FeGa3Al4Si8Se8 (#63) by ML-r²SCAN (remark: without LO-TO splitting) → ω_max(Γ) 496 cm^-1
Cs2S2O7 (#15) by ML-r²SCAN (remark: without LO-TO splitting) → ω_max(Γ) 1283 cm^-1
Bi2SrS4 (#62) by ML-r²SCAN (remark: without LO-TO splitting) → ω_max(Γ) 295 cm^-1
Cu12Mg2K3P17 (#166) by ML-r²SCAN (remark: without LO-TO splitting) → ω_max(Γ) 478 cm^-1
KGeNbO5 (#33) by ML-r²SCAN (remark: without LO-TO splitting) → ω_max(Γ) 971 cm^-1
CoPd5 (#65) by ML-r²SCAN (remark: without LO-TO splitting) → ω_max(Γ) 216 cm^-1
Tl5Y2LaO12 (#5) by ML-r²SCAN (remark: without LO-TO splitting) → ω_max(Γ) 565 cm^-1
SbOF3 (#8) by ML-r2SCAN+U+rVV10 (remark: without LO-TO splitting) → ω_max(Γ) 857 cm^-1
K2OsGeSe4 (I-42m) by ML-r²SCAN (remark: without LO-TO splitting) → ω_max(Γ) 275 cm^-1
BaZrP2O8 (#12) by ML-r²SCAN (remark: without LO-TO splitting) → ω_max(Γ) 1187 cm^-1
HfCo2Ge2 (P63/mcm) by ML-r²SCAN (remark: without LO-TO splitting) → ω_max(Γ) 319 cm^-1
BiSr2O3F (#25) by ML-r²SCAN (remark: without LO-TO splitting) → ω_max(Γ) 537 cm^-1
In4MnO8 (#7) by ML-r²SCAN (remark: without LO-TO splitting) → ω_max(Γ) 691 cm^-1
CrTbO3 (#62) by ML-r2SCAN+U (remark: without LO-TO splitting) → ω_max(Γ) 705 cm^-1
Co5AgGe (F-43m) by ML-r²SCAN (remark: without LO-TO splitting) → ω_max(Γ) 289 cm^-1
Sn11Ge12TeO48 (#65) by ML-r2SCAN+U (remark: without LO-TO splitting) → ω_max(Γ) 823 cm^-1